Learned estimates of DFT results for possibly hypothetical materials (not first-principles results).

We ran ML-r2SCAN+rVV10 shifted to the HSE06 gap on Ba2TiSnSe5 (P-3) and found that its refractive index at 589 nm is 3.16. We ran ML-r2SCAN+rVV10 shifted to the HSE06 gap on Fe3B3H10N8O2 (C2/c) and found that its refractive index at 589 nm is 2.19. When Rb2PbHgCl4 (No. 12) is calculated with ML-r2SCAN+rVV10 shifted to the HSE06 gap, the refractive index at 589 nm is 1.96. We ran ML-r2SCAN shifted to the HSE06 gap on AgGaSiO4 (R3c) and found that its refractive index at 589 nm is 1.62. When Sr2ZnZrO5 (No. 36) is calculated with ML-r2SCAN shifted to the HSE06 gap, the refractive index at 589 nm is 1.96. When WZrS4 (No. 35) is calculated with ML-r2SCAN+rVV10 shifted to the HSE06 gap, the refractive index at 589 nm is 3.54. We ran ML-r2SCAN shifted to the HSE06 gap on Fr2YAgF6 (Fm-3m) and found that its refractive index at 589 nm is 1.59. When YZr2F11 (No. 72) is calculated with ML-r2SCAN shifted to the HSE06 gap, the refractive index at 589 nm is 1.51. When Dy3CuSiS7 (Pm) is calculated with ML-r2SCAN shifted to the HSE06 gap, the refractive index at 589 nm is 2.68. We ran ML-r2SCAN shifted to the HSE06 gap on Sr3O2(AsO4) (No. 36) and found that its refractive index at 589 nm is 2.12. We ran ML-r2SCAN shifted to the HSE06 gap on RbCaNb2O6F (No. 74) and found that its refractive index at 589 nm is 1.95. When ThTcI6 (No. 146) is calculated with ML-r2SCAN+rVV10 shifted to the HSE06 gap, the refractive index at 589 nm is 2.65.